{"formula": "Ba10Ga3Sn3", "sg": "P-62m", "xc": "ML-r²SCAN", "Drude plasma frequency [eV]": 1.14}
{"formula": "amorphous SiO2/HfO2 with a mixed-oxide dipole layer (50% Ga, 50% Nb, 3.6×10¹⁴ cations/cm²)", "xc": "ML-r²SCAN", "remark": "a learned potential made the glass; this method failed a lab check; the HfO2 is largely crystalline", "gate threshold voltage shift [V]": 0.001}
{"formula": "Dy6Sc3Hg2O5", "sg": "P21/c", "xc": "ML-HSE06", "remark": "4f levels left out", "predicted energy band gap [eV]": 0.00}
{"formula": "amorphous Ta0.8B0.2O2.3 on GaN", "xc": "ML-r2SCAN with hybrid band edges", "remark": "a learned potential made the glass; this method failed a lab check", "conduction band offset Ec(Ta0.8B0.2O2.3) − Ec(GaN) [eV]": 1.34}
{"formula": "SiGe3/amorphous Ge0.6Zr0.4O2 interface", "xc": "ML-r2SCAN with hybrid band edges", "remark": "a learned potential made the glass; this method failed a lab check", "conduction band offset Ec(Ge0.6Zr0.4O2) − Ec(SiGe3) [eV]": 1.63}
{"formula": "Sn", "sg": "I41/amd", "case": "dilute Mg solute", "xc": "ML-r²SCAN", "enthalpy of dissolution of the solute from its elemental form [eV]": 0.01}
{"formula": "BaZn3O4", "sg": "R-3m", "case": "As substitutional on O (AsO)", "xc": "ML-r2SCAN+rVV10 with HSE06 band edges", "remark": "further charges may be stable", "charge-state transition level (+/0) referenced to the VBM [eV]": 1.41}
{"formula": "calcium ferrate(VI)", "sg": "I41/a", "xc": "ML-HSE06", "predicted energy band gap [eV]": 2.80}